CaLa2GaN (P4/mmm); ML-r²SCAN+rVV10; bare plasma frequency ωpl: 1.90 eV
P2/c ScNbO4(010) on Pm-3m BaSnO3(110); ML-r²SCAN+rVV10 with HSE06 band edges; VBO (film − the substrate): -0.15 eV
AlSrSi2 (P-3m1), Al_Si–Si_Al double antisite, charge: 0; ML-r²SCAN; site-exchange energy for two neighboring atoms: 1.11 eV
Ta2IrO7 (P21/c); ML-r²SCAN; αV/3 at 300 K: 3.3 10⁻⁶/K